Rough figures, taken from calculations and perturbed at random

α-quartz SiO2, one Zr atom in place of a host Si atom as a nearest neighbour of C at a site normally held by Si
functional: approximate HSE06
charge-neutral pair binding energy: 0.47 eV

cubic Sc2O3 in Ia-3, nearest-neighbor pair of a V_Sc vacancy and a missing O atom
functional: approximate HSE06
binding energy, neutral complex from neutral partners: 6.11 eV

beta-Ga2O3 in C2/m, complex of substitutional zirconium on the gallium sublattice and an oxygen atom at an interstitial site
functional: approximate HSE06
binding energy when E_F lies at mid-gap: 0.47 eV

h-BN in P63/mmc, first-neighbour pair formed by O occupying one N site and H at an interstitial site
functional: approximate HSE06
remark: O_N–H_i(+2) is lower with its parts further apart
transition level above valence band (+2/+1): -0.12 eV

β-Si3N4, complex of Hf at a Si site and a P atom occupying a Si site
functional: approximate HSE06
remark: some electrons of Hf_Si–P_Si(-5) may be the host's own; Hf_Si–P_Si(-5) may not be converged
position of the -3/-5 level above the VBM: 5.04 eV

SnO2 in P42/mnm, migration of interstitial silver, rutile, charge +1
functional: approximate r2SCAN
migration barrier (along [0 0 1]): 0.63 eV

bixbyite Y2O3, Al_Y-F_O complex
functional: approximate HSE06
E(+2/+1) − E_VBM: 0.26 eV

HfO2, +2 state of Ni in interstitial configuration, polar orthorhombic, unpaired electrons: 2
functional: approximate r2SCAN
migration barrier (along [0 0 1]): 2.36 eV

θ-Al2O3, N substituting for O immediately neighbouring a vacancy on the O sublattice
functional: approximate HSE06
complex binding energy, N_O(+1) + v_O(+2) → N_O–v_O(+3): -1.01 eV

Si2N2O in Cmc21, He migration by the interstitial mechanism, orthorhombic, charge 0
functional: approximate HSE06
kinetic barrier to long-range diffusion (along [0 0 1]): 0.44 eV

cuprite Cu2O, Na_Cu-V_O complex
functional: approximate HSE06
binding energy for E_F pinned at the conduction band's bottom: -0.12 eV

wurtzite BeO, F substituting for O next to Li in place of one Be atom
functional: approximate HSE06
binding energy (positive if they attract) (Fermi level at the valence band's top): 0.53 eV

zinc-blende CdTe, Cd vacancy
functional: approximate HSE06
transition level above valence band (0/-2): 0.68 eV

zinc-blende SiGe, B substituting for Ge paired with a missing Si atom, an ordered alloy
functional: approximate HSE06
remark: at or just beyond a band edge in HSE06
-2/-3 thermodynamic level below the CBM: 0.07 eV

4H-SiC, As on Si's site next to a vacancy of Si
functional: approximate HSE06
remark: As_Si–v_Si(0) can rearrange into a lower defect; As_Si–v_Si can rearrange into a lower defect
position of the 0/-1 level above the VBM: 1.87 eV

La2O3 in P-3m1, Sb migration by the interstitial mechanism, hexagonal, charge -1
functional: approximate r2SCAN
migration enthalpy (within the (0 0 1) plane): 0.63 eV

monoclinic ZrO2, Ga interstitial in the +3 charge state
functional: approximate r2SCAN
migration barrier (within the (1 0 0) plane): 2.26 eV

zinc-blende GaAs, B at a site normally held by Ga directly beside Ga occupying one As site
functional: approximate HSE06
remark: B_Ga–Ga_As can rearrange into a lower defect; at or just beyond a band edge in HSE06
transition level below conduction band (+2/+1): 1.45 eV

Y3Al5O12, 0 state of Ni_int, garnet
functional: approximate HSE06
energy barrier for diffusion (excluding formation) (in all three dimensions): 0.69 eV

rock-salt MgO, Sc-on-Mg substitution and interstitial H side by side
functional: approximate HSE06
pair binding energy at total charge 0: 1.6 eV

fluorite CaF2, vacant Ca site as a nearest neighbour of Y occupying one Ca site
functional: approximate HSE06
remark: the host may rearrange around v_Ca(0)
binding energy in the neutral charge state: 8.06 eV

rutile GeO2, interstitially diffusing Ti in the +2 charge state
functional: approximate r2SCAN
remark: At the highest saddle the closed shell isn't the lowest electronic state
migration barrier (along [0 0 1]): 1.57 eV

wurtzite AlN, first-neighbour pair formed by a single Y atom replacing Al and one Y atom in place of a host Al atom
functional: approximate HSE06
binding energy (positive if they attract) (Y_Al(0) + Y_Al(+1) → Y_Al–Y_Al(+1)): 0.21 eV

silicon, As at a Si site next to P substituting for Si
functional: approximate HSE06
transition level above valence band (+2/+1): 0.67 eV